Properties predicted by machine learning (not first-principles results).

Q: What does ML-r2SCAN+D3 give for amorphous Se44S56 (remark: a learned potential made the glass)?
A: The predicted bandgap without tail states is 2.1 eV.

Task: estimate the ML-DFT (r2SCAN) result for Sr7I2F12 (Cm).
Answer: G 24 GPa

Task: estimate the ML-hybrid DFT (HSE06) result for BaYGa3O7 (Cmm2).
Answer: predicted VBM–CBM gap 5.0 eV

Q: What does ML-r2SCAN+rVV10 give for Zn(0001) on CaTiO3(100) (orthorhombic perovskite structure) (remark: this method failed a lab check)?
A: The ideal work of separation is 0.6 J/m².

Q: What does ML-r2SCAN+rVV10 give for amorphous Ti56La44 oxide (remark: a learned potential made the glass)?
A: The modulus of elasticity in tension is 98 GPa.

Task: estimate the ML-DFT (r2SCAN) result for SiO2/HfO2 (amorphous, oxide dipole layer with Ca/U = 50/50) (remark: a learned potential made the glass; this method failed a lab check; the HfO2 is largely crystalline).
Answer: V_th shift -0.38 V

Task: estimate the ML-HSE06 + spin-orbit coupling result for Al0.6875Ga0.3125As/In0.3125Ga0.6875P on GaAs(001) (remark: this method failed a lab check).
Answer: conduction band offset E_c(In0.3125Ga0.6875P) − E_c(Al0.6875Ga0.3125As) 0.0 eV

Task: estimate the ML-DFT (r2SCAN) result for an IrRh/amorphous ZrO2 gate stack (remark: a learned potential made the glass; this method failed a lab check).
Answer: effective workfunction Φ_eff 4.8 eV

Q: What does ML-HSE06 + spin-orbit coupling give for AlAs0.25Sb0.75/InSb on InP(001) (remark: this method failed a lab check)?
A: The valence band offset E_v(AlAs0.25Sb0.75) − E_v(InSb) is -0.9 eV.

Task: estimate the ML-r2SCAN+rVV10 result for a KLu2AgS4(131) slab (Cmcm).
Answer: surface energy 0.7 J/m²

Q: What does ML-r2SCAN+rVV10 give for the (0001) surface of AlB (R-3m)?
A: The work function is 4.4 eV.

Task: estimate the ML-DFT (r2SCAN) result for Ba4Mg8Ti3InNi4 (Pmmm).
Answer: enthalpy of formation -0.1 eV/atom